Estimated by a model fitted to DFT

Crystal  Symmetry  System  Theory  Migration barrier [eV]
copper(I) oxide  Pn-3m  B diffusing interstitially, cuprite, q = +3  ML-predicted DFT (r2SCAN)  0.9
silicon carbide  F-43m  vacancy-assisted diffusion of substitutional Au on Si sites, 3C, q = -1  surrogate hybrid DFT (HSE06)  4.41
yttrium oxyfluoride  R-3m  Ar diffusing interstitially, rhombohedral, q = 0  surrogate DFT (r2SCAN)  1.27
GaSb  F-43m  Si migration by the interstitial mechanism, zinc-blende, charge 0  ML-predicted DFT (r2SCAN)  0.58
ordered Hf0.5Zr0.5O2  Pc  N diffusing interstitially, ordered ferroelectric, q = +1  ML-DFT (r2SCAN)  1.26
nickel disilicide  Fm-3m  vacancy-assisted diffusion of substitutional Sb on Ni sites, fluorite-type  ML-DFT (r2SCAN)  3.3
titania  I4_1/amd  Pd diffusing interstitially, anatase, q = +3  ML-hybrid DFT (HSE06)  1.26
beryllia  P6_3mc  Ru diffusing interstitially, wurtzite, q = +1  ML-hybrid DFT (HSE06)  1.61
hafnium orthosilicate  I4_1/amd  As diffusing interstitially, zircon-type, q = 0  estimated DFT (r2SCAN)  0.55
cadmium telluride  -  vacancy-assisted diffusion of substitutional F on Te sites, q = +1  ML-predicted DFT (r2SCAN)  1.6
hafnia  Pca2_1  Br diffusing interstitially, polar orthorhombic, q = +3  ML-predicted DFT (r2SCAN)  1.67
ZnS  F-43m  Ge migration by the interstitial mechanism, zinc-blende, charge +2  surrogate DFT (r2SCAN)  0.89
zinc(II) oxide  -  Pd diffusing interstitially, q = +3  ML-estimated DFT (r2SCAN)  0.96
carbon  Fd-3m  W diffusing interstitially, diamond-cubic, q = +1  ML-DFT (r2SCAN)  2.8
zirconium dioxide  P4_2/nmc  Ge diffusing interstitially, tetragonal, q = -2  estimated hybrid DFT (HSE06)  1.13
aluminum nitride  -  Ge diffusing interstitially, q = +2  surrogate DFT (r2SCAN)  1.05